Estimated by a model fitted to DFT

[estimated HSE06] 2H-MoS2 (space group P63/mmc), vacancy of Mo next to interstitial Li (remark: shallow levels aren't counted): transition level above valence band (0/-1) = 0.3 eV
[ML-estimated HSE06] zinc-blende ZnS (space group F-43m, cubic), Lu substitutional on Zn paired with a Mo substitutional on Zn (remark: shallow levels aren't counted): transition level above valence band (+3/+2) = 0.64 eV
[ML-predicted HSE06] α-quartz SiO2 (space group P3221), interstitial Cu next to interstitial N (remark: shallow levels aren't counted): transition level above valence band (+3/+2) = 0.06 eV
[ML-predicted HSE06] diamond (C), substitutional Au atom paired with a substitutional Sb atom (remark: shallow levels aren't counted): transition level above valence band (0/-1) = 3.55 eV
[estimated HSE06] α-Al2O3 (space group R-3c, rhombohedral), W substitutional on Al paired with Na in an interstitial position (remark: shallow levels aren't counted): transition level above valence band (+3/+2) = 2.97 eV
[ML-predicted HSE06] diamond cubic Si (space group Fd-3m), interstitial Cl next to interstitial Fe (remark: shallow levels aren't counted): transition level above valence band (+1/0) = 0.98 eV
[ML-estimated HSE06] m-HfO2, La substitutional on Hf paired with Mn in an interstitial position (remark: shallow levels aren't counted): transition level above valence band (-1/-2) = 4.65 eV
[ML-estimated HSE06] HfZrO4 (hafnium zirconium oxide) (space group Pc, monoclinic), Ga substitutional on Hf paired with a P substitutional on O, ordered alloy structure (remark: shallow levels aren't counted): transition level above valence band (+2/0) = 2.94 eV
[estimated HSE06] cubic CaF2, Al substitutional on Ca paired with an As substitutional on Ca (remark: shallow levels aren't counted): transition level above valence band (+3/+2) = 2.13 eV
[surrogate HSE06] monoclinic ZrO2 (space group P21/c), interstitial Cl next to interstitial F (remark: shallow levels aren't counted): transition level above valence band (+1/0) = 1.54 eV
[estimated HSE06] wurtzite ZnO, As substitutional on O paired with a La substitutional on Zn (remark: shallow levels aren't counted): transition level above valence band (+3/+2) = 0.02 eV
[ML-HSE06] HfSiO4 (space group I41/amd), Ge on Hf's site next to Mg on Si's site (remark: shallow levels aren't counted): transition level above valence band (-1/-2) = 1.74 eV
[estimated HSE06] β-Si3N4 (space group P63/m), Ga on Si's site next to a vacancy of N (remark: shallow levels aren't counted): transition level above valence band (+2/0) = 0.97 eV
[estimated HSE06] zinc-blende CdTe (space group F-43m), Ag on Cd's site next to interstitial F (remark: shallow levels aren't counted): transition level above valence band (0/-1) = 0.5 eV
[surrogate HSE06] InGaZnO4 (indium gallium zinc oxide) (space group P2/m, monoclinic), P substitutional on In paired with a Sb substitutional on Zn, ordered alloy structure (remark: shallow levels aren't counted): transition level above valence band (+5/+3) = 1.57 eV
[ML-HSE06] cubic Sc2O3 (space group Ia-3), Be on Sc's site next to N on O's site (remark: shallow levels aren't counted): transition level above valence band (+3/+2) = 1.6 eV